Estimates, from a fitted model

Columns: ML-estimated thermal conductivity [W/(m K)]; ML-estimated highest phonon frequency [cm⁻¹]; ML-estimated Debye temperature [K]; ML-estimated point of fusion [kelvin]
SrCS3 is 1.01 1200 260 966
CaGa2P2 is 6.9 350 390 1526
Nd3Al5O12 is 8.3 860 630 2121
Ba6Nb2Ir2I2O13 is 1.25 810 260 1863
KAg5Te3 is 0.210 170 140 1050
C4S5Cl is 2.47 1500 200 496
CaRu2As2 is 21.3 290 310 1676
CsYAg6S5 is 0.317 310 190 1277
ordered GaLi0.5Rb0.5O2 is 3.87 770 410 1628
Cd0.1Sr0.9F2 is 2.89 350 370 1556
LiMgAsO4 (P212121) is 4.05 920 560 1438
BeSe3F14 is 1.03 850 200 330
K3Na15S2SiTe9 is 0.85 320 190 1027
SrGa2GeSe6 is 0.70 310 220 1126
Mg2Ge0.93Si0.07 is 4.56 270 490 1346
Yb3Y2Ga3O12 is 4.52 740 460 2269
RbPb2Cl5 is 0.472 220 150 745
RbCe2Ag3Te5 is 0.60 170 150 1242
Ba3Cr3SbAs4 is 1.92 280 230 1541
PdSnS3 is 5.5 370 220 1064
Lu2Pb2O7 is 1.47 690 350 1822
Yb2Y2Lu2Si6O21 is 4.42 1100 500 2200
Nb2NiS4Se2 is 4.90 420 260 1361
B0.3Ga0.7N is 20.2 970 730 1895